Output of a DFT surrogate for known or invented materials (not calculations)

[ML-r²SCAN] Hf4Zr2C5 in #1: shear modulus = 158 GPa
[ML-r2SCAN+U] RaMnO2I in #63: hole mass = 3.00 m_e